Surrogate-model predictions

compound, symmetry, case, functional, binding energy associated with Re_Si(-1) + K_i(+1) → Re_Si–K_i(0) [eV]
beta-Si3N4, P63/m, single K interstitial as a nearest neighbour of the Re_Si substitutional defect, ML-estimated HSE06, 1.28